# Surrogate-model predictions for known or invented materials (not simulated directly)

DyFeB<sub>2</sub> (Pnma, No. 62); ML-r2SCAN; universal anisotropy index (5G_V/G<sub>R</sub> + K<sub>V</sub>/K<sub>R</sub> − 6): 0.223
Sr<sub>3</sub>GeTe<sub>4</sub> (Pmm2, No. 25); ML-r2SCAN+rVV10; universal anisotropy index (5G_V/G<sub>R</sub> + K<sub>V</sub>/K<sub>R</sub> − 6): 1.13
CePt<sub>4</sub>Ge<sub>12</sub> (Im-3, No. 204); ML-r2SCAN; universal anisotropy index (5G_V/G<sub>R</sub> + K<sub>V</sub>/K<sub>R</sub> − 6): 2.02
Mg9ZnGa4SnRh2 (C2/m); ML-r2SCAN; universal anisotropy index (5G_V/G<sub>R</sub> + K<sub>V</sub>/K<sub>R</sub> − 6): 0.85
Ti<sub>4</sub>Ni<sub>9</sub>Ir<sub>9</sub>PdPt (P-4, No. 81); ML-r2SCAN; universal anisotropy index (5G_V/G<sub>R</sub> + K<sub>V</sub>/K<sub>R</sub> − 6): 0.33
Hf<sub>8</sub>P<sub>3</sub>O<sub>2</sub> (C2/m, No. 12); ML-r2SCAN; universal anisotropy index (5G_V/G<sub>R</sub> + K<sub>V</sub>/K<sub>R</sub> − 6): 0.43
Zr<sub>2</sub>RhRu (R-3m, No. 166); ML-r2SCAN; universal anisotropy index (5G_V/G<sub>R</sub> + K<sub>V</sub>/K<sub>R</sub> − 6): 0.48
MgPd<sub>3</sub>S<sub>3</sub> (P6<sub>3</sub>/mmc, No. 194); ML-r2SCAN; universal anisotropy index (5G_V/G<sub>R</sub> + K<sub>V</sub>/K<sub>R</sub> − 6): 1.21
NaCo2As2 (I4/mmm); ML-r2SCAN; universal anisotropy index (5G_V/G<sub>R</sub> + K<sub>V</sub>/K<sub>R</sub> − 6): 1.34
MnPd5Ga2 (I4/mmm); ML-r2SCAN; universal anisotropy index (5G_V/G<sub>R</sub> + K<sub>V</sub>/K<sub>R</sub> − 6): 1.12
La<sub>2</sub>Al<sub>2</sub>Ge<sub>3</sub> (C2/m, No. 12); ML-r2SCAN; universal anisotropy index (5G_V/G<sub>R</sub> + K<sub>V</sub>/K<sub>R</sub> − 6): 0.80
Y<sub>2</sub>Pt<sub>3</sub>Si (R-3m, No. 166); ML-r2SCAN; universal anisotropy index (5G_V/G<sub>R</sub> + K<sub>V</sub>/K<sub>R</sub> − 6): 0.62
RbSc<sub>2</sub>F<sub>7</sub> (Cmmm, No. 65); ML-r2SCAN; universal anisotropy index (5G_V/G<sub>R</sub> + K<sub>V</sub>/K<sub>R</sub> − 6): 2.50
MgPt<sub>2</sub>Ag (P4/mmm, No. 123); ML-r2SCAN; universal anisotropy index (5G_V/G<sub>R</sub> + K<sub>V</sub>/K<sub>R</sub> − 6): 1.00
Ag<sub>2</sub>CuSiTe<sub>3</sub>Se (Cm, No. 8); ML-r2SCAN+rVV10; universal anisotropy index (5G_V/G<sub>R</sub> + K<sub>V</sub>/K<sub>R</sub> − 6): 1.57
Cs2Sr3Hf4Ag2Te13 (P-421m); ML-r2SCAN+rVV10; universal anisotropy index (5G_V/G<sub>R</sub> + K<sub>V</sub>/K<sub>R</sub> − 6): 1.02
LuTiW2C3 (Cm); ML-r2SCAN; universal anisotropy index (5G_V/G<sub>R</sub> + K<sub>V</sub>/K<sub>R</sub> − 6): 0.36
ZnRhIn4 (I4/mcm); ML-r2SCAN; universal anisotropy index (5G_V/G<sub>R</sub> + K<sub>V</sub>/K<sub>R</sub> − 6): 0.56
BaYZrInCo (Cmm2, No. 35); ML-r2SCAN; universal anisotropy index (5G_V/G<sub>R</sub> + K<sub>V</sub>/K<sub>R</sub> − 6): 0.90
Mg<sub>4</sub>CdS<sub>5</sub> (R-3m, No. 166); ML-r2SCAN; universal anisotropy index (5G_V/G<sub>R</sub> + K<sub>V</sub>/K<sub>R</sub> − 6): 0.066
K<sub>2</sub>Tl<sub>4</sub>Te<sub>3</sub>S<sub>9</sub> (I4/mmm, No. 139); ML-r2SCAN+rVV10; universal anisotropy index (5G_V/G<sub>R</sub> + K<sub>V</sub>/K<sub>R</sub> − 6): 0.61
Na<sub>2</sub>ZnSi<sub>2</sub>S<sub>6</sub> (Cc, No. 9); ML-r2SCAN; universal anisotropy index (5G_V/G<sub>R</sub> + K<sub>V</sub>/K<sub>R</sub> − 6): 0.93
CaPdCuGe2 (I-4m2); ML-r2SCAN; universal anisotropy index (5G_V/G<sub>R</sub> + K<sub>V</sub>/K<sub>R</sub> − 6): 0.264
Mg<sub>3</sub>Rh<sub>2</sub>Ge (P4/mmm, No. 123); ML-r2SCAN; universal anisotropy index (5G_V/G<sub>R</sub> + K<sub>V</sub>/K<sub>R</sub> − 6): 1.66